crystal; symmetry; case; functional; remark; result
Au2 Cd1 Ga8 N1; Cmmm; -; ML-r²SCAN; -; estimated band gap 0.00 eV
La2 Mn1 O6 V1; P21/c; -; ML-r2SCAN+U; without LO-TO splitting; ω_max(Γ) 649 cm^-1
Al2 Au6 Cr1; Fmmm; -; ML-r²SCAN; -; ħω_p 5.31 eV
La1 O12 Sc7; I212121; La_Sc + Sc_La antisite pair, charge: 0; ML-r²SCAN; -; formation energy of a close antisite pair 0.92 eV